Estimates, from a fitted model

Columns: ML-estimated optical dielectric constant; ML-estimated highest phonon frequency [cm-1]; ML-estimated band gap [electron-volts]; ML-estimated volume per atom [Å³]
As4Cd6Li3PrSb2 | 13 257 0.37 24
KAl0.98Ga0.02Se2 | 4.1 412 3.4 28
Yb0.5B0.5F3 (Pnma) | 1.9 1020 5.5 12.9
Co2.7Al0.3O4 | 6.8 702 1.6 9.2
NaS4SiY | 4.7 542 3.6 23
HLaO2 | 3.8 2568 5.3 13.0
F5Mg | 2.2 766 4.2 13.0
Sc2Te7V3 | 14 265 0.05 25